Machine-learning estimates, not calculations

Crystal, Symmetry, System, Functional, Remark, Result
monoclinic HfO2, -, nearest-neighbor Li_{i}–Cu_{Hf} pair, ML-HSE06, shallow levels aren't counted, transition level above valence band (+2/+1) 0.15 eV
α-Al2O3, R-3c, interstitial vanadium atom paired with a Ti atom occupying an Al lattice site, ML-HSE06, -, binding energy (positive if they attract) (Ti_Al(-1) + vanadium_i(-1) → Ti_Al–vanadium_i(-2)) 0.94 eV
zinc-blende CSi, -, nearest-neighbor F_{i}–C_{i} pair, ML-HSE06, shallow levels aren't counted, transition level above valence band (+3/+1) 0.37 eV